Surrogate-model predictions

| formula | method | remark | ideal work of separation [J/m2] |
|---|---|---|---|
| Fe3O4(111)/MgB2(0001) junction | ML-r²SCAN+rVV10 | - | 3.63 |
| Cmcm InI(001) on Fm-3m PbSe(100) | ML-r²SCAN+rVV10 | - | 0.34 |
| AuSn(10-11)/InTaO4(11-1) junction | ML-r²SCAN+rVV10 | this method failed a lab check: work of separation | 0.77 |
| TaN(10-11) (P-62m)/ZnGeN2(010) junction | ML-r²SCAN+rVV10 | this method failed a lab check: work of separation | 2.52 |
| AlInAs2(100) [zincblende (110)]/SrBi2Ta2O9(100) junction | ML-r²SCAN+rVV10 | - | 1.33 |
| Pnma Ni2Si(101) on Im-3m Nb(110) | ML-r²SCAN+rVV10 | - | 4.55 |
| Na3P(0001)/BeS(110) junction | ML-r²SCAN+rVV10 | - | 0.32 |
| Mg(0001)/HfMo2(110) junction | ML-r²SCAN+rVV10 | - | 2.57 |